Estimates, from a fitted model

# ML-estimated volume per atom [Å³]; ML-estimated Young modulus [GPa]
CdNi3Se | 14.3 120
zirconium gallium nitride (Zr$_2$GaN) | 15.8 240
KSrBeSi$_2$O$_6$F | 13.2 110
FeSe2ClO5 | 15.7 45
Cu$_3$B$_6$C$_{20}$ | 9.9 150
rubidium chromium telluride (RbCrTe$_4$) | 34 25
Cs5AsP4O12 | 20 29
AgCeP$_2$H$_2$CO$_7$ | 12.5 61
intermetallic Nd$_3$Cu$_6$Pt$_5$ | 17.1 110
Rb3Cu2F7 | 16.0 50
K$_2$FeCdC$_6$N$_6$ | 17.7 38
intermetallic LuAl$_{10}$Rh$_2$ | 16.7 170
K8Ga5H15 | 18.5 23
Ba3Zn6Ge4TeO20 | 14.0 100
CuHgHO | 13.8 37
SbSnI$_{0.8}$Br$_{0.2}$ | 34 33